Surrogate-model predictions

formula	method	remark	work of separation [J/m²]
Pmmn Cu3Ge(100) on Pbcn V2C(010)	ML-predicted r2SCAN+rVV10	-	3.5
film of Ni3Si(100) (Pm-3m) on Ti9Se2(010) (Pbam)	ML-predicted r2SCAN+rVV10	-	3.9
film of LaSn3(111) (Pm-3m) on YCo5(0001) (P6/mmm)	ML-predicted r2SCAN+rVV10	-	2.9
film of Ti3Se4(10-10) (P63/m) on LiTl(110) (Pm-3m)	ML-predicted r2SCAN+rVV10	-	1.1
film of MoS2(0001) (R3m) on AlN(0001)B (P63mc)	ML-predicted r2SCAN+rVV10	-	0.7
interface between Ir(111) and orthorhombic perovskite-structured NaTaO3(010)	ML-predicted r2SCAN+rVV10	this method failed a lab check: a work of adhesion's change between two substrates	0.8
film of PrOCl(001) (P4/nmm) on LuNiSb(100) (F-43m)	ML-predicted r2SCAN+rVV10	-	0.5
film of ZrO2(001) (P42/nmc) on NaBr(100) (Fm-3m)	ML-predicted r2SCAN+rVV10	-	0.3
film of FeRh(110) (Pm-3m) on CoPt(100) (P4/mmm)	ML-predicted r2SCAN+rVV10	-	4.7
film of Nb3Au(111) (Pm-3n) on La(111) (Fm-3m)	ML-predicted r2SCAN+rVV10	-	2.9
interface between Tl(0001) and scheelite-structured SrMoO4(112)	ML-predicted r2SCAN+rVV10	this method failed a lab check: a work of adhesion's change between two substrates	0.5
Pm-3m LaPb3(100) on Fd-3m Ge(100)	ML-predicted r2SCAN+rVV10	this method failed a lab check: work of separation	1.5
film of GeO2(100) (P42/mnm) on CdSe(100) (F-43m)	ML-predicted r2SCAN+rVV10	-	0.5
film of Nb2B3(111) (Cmcm) on MoTe2(001) (P21/m)	ML-predicted r2SCAN+rVV10	-	1.1
film of SrHfO3(101) (Pnma) on TiCoSb(100) (F-43m)	ML-predicted r2SCAN+rVV10	-	1.6
Fm-3m Co2MnSi(211) on I4/mmm K2MgH4(001)	ML-predicted r2SCAN+rVV10	this method failed a lab check: work of separation	0.9
film of PdTe(0001) (P63/mmc) on VB(010) (Cmcm)	ML-predicted r2SCAN+rVV10	-	3.6
film of Cu(111) (Fm-3m) on CdGeAs2(110) (I-42d)	ML-predicted r2SCAN+rVV10	this method failed a lab check: work of separation	1.8
film of TiGa3(001) (I4/mmm) on PdHg(101) (P4/mmm)	ML-predicted r2SCAN+rVV10	-	2.5
P-6m2 ZrTe(10-11) on C2/m NbTe2(20-1)	ML-predicted r2SCAN+rVV10	-	1.4
film of TaRu(110) (P4/mmm) on Pt(100) (Fm-3m)	ML-predicted r2SCAN+rVV10	-	6.4
Pm-3m FeNi3(110) on R-3c NaNO3(10-11)	ML-predicted r2SCAN+rVV10	this method failed a lab check: work of separation	0.9
film of Al(110) (Fm-3m) on Pt2Si(101) (I4/mmm)	ML-predicted r2SCAN+rVV10	-	2.7
film of Ta2C(01-11) (P-3m1) on MoP(10-10) (P-6m2)	ML-predicted r2SCAN+rVV10	-	3.4
interface between Ca(111) and Ta-terminated ε-Fe2N-structured Ta2N(0001)	ML-predicted r2SCAN+rVV10	this method has passed no lab check, and failed one on pairs that react	2.5
film of Ti5Se4(110) (I4/m) on YNi2(110) (Fd-3m)	ML-predicted r2SCAN+rVV10	-	2.3
interface between Pt3Sn(111) and BaO-terminated cubic perovskite-structured BaTiO3(001)	ML-predicted r2SCAN+rVV10	this method failed a lab check: a work of adhesion's change between two substrates	0.9
film of SrPd2(100) (Fd-3m) on FeCo(110) (Pm-3m)	ML-predicted r2SCAN+rVV10	-	2.6
I4/mmm Y2BiO2(101) on Pm-3n V3Sb(110)	ML-predicted r2SCAN+rVV10	-	2.9
film of Pd3Sn(100) (Pm-3m) on ZrTe(11-20) (P-6m2)	ML-predicted r2SCAN+rVV10	-	2.8
film of YB12(111) (Fm-3m) on SrSb2O6(11-20) (P-31m)	ML-predicted r2SCAN+rVV10	this method failed a lab check: work of separation	2.9
film of MoO2(001) (P42/mnm) on Cs2HgO2(001) (I4/mmm)	ML-predicted r2SCAN+rVV10	this method failed a lab check: work of separation	0.5